{"formula": "glassy Zr65Ga35", "xc": "ML-r2SCAN meta-GGA", "remark": "a learned potential made the glass", "volumetric mass density [g cm⁻³]": 6.59}
{"formula": "amorphous Ba43Mg39N18 oxide", "xc": "ML-r2SCAN+rVV10", "remark": "a learned potential made the glass", "volumetric mass density [g cm⁻³]": 4.68}